Values estimated by a neural network for known or invented materials:

largely disordered Au$_3$Ca electrode on amorphous HfO$_2$ | ML-r2SCAN (remark: a learned potential made the glass; this method failed a lab check) | effective work function: 3.94 eV
Co3Mn on amorphous ZrO2 | ML-r2SCAN (remark: a learned potential made the glass; this method failed a lab check) | effective work function: 4.33 eV
crystalline Ta$_3$AlC$_4$ electrode on amorphous ZrO$_2$, with 7 interfacial O atoms per nm² | ML-r2SCAN (remark: a learned potential made the glass; this method failed a lab check) | effective work function: 3.79 eV
AuTc electrode on amorphous Al$_2$O$_3$, with 4.5 interfacial O atoms per nm² | ML-r2SCAN (remark: a learned potential made the glass; this method failed a lab check) | effective work function: 5.59 eV
MoTl electrode on amorphous Al$_2$O$_3$ | ML-r2SCAN (remark: a learned potential made the glass; this method failed a lab check) | effective work function: 3.96 eV
crystalline Nb3V on amorphous ZrO2 | ML-r2SCAN (remark: a learned potential made the glass; this method failed a lab check) | effective work function: 3.65 eV
CoSi$_3$ electrode on amorphous ZrO$_2$ | ML-r2SCAN (remark: a learned potential made the glass; this method failed a lab check) | effective work function: 3.92 eV
Fe$_3$Os electrode on amorphous HfO$_2$, with 4.5 interfacial O atoms per nm² | ML-r2SCAN (remark: a learned potential made the glass; this method failed a lab check) | effective work function: 4.78 eV
InW electrode on amorphous SiO$_2$ | ML-r2SCAN (remark: a learned potential made the glass; this method failed a lab check) | effective work function: 4.13 eV
CrMo electrode on amorphous ZrO$_2$, with 7 interfacial O atoms per nm² | ML-r2SCAN (remark: a learned potential made the glass; this method failed a lab check) | effective work function: 4.39 eV
Ru3V on amorphous HfSiO4 with 7 O/nm² between them | ML-r2SCAN (remark: a learned potential made the glass; this method failed a lab check) | effective work function: 5.41 eV
ZrPt electrode on amorphous Al$_2$O$_3$ | ML-r2SCAN (remark: a learned potential made the glass; this method failed a lab check) | effective work function: 3.88 eV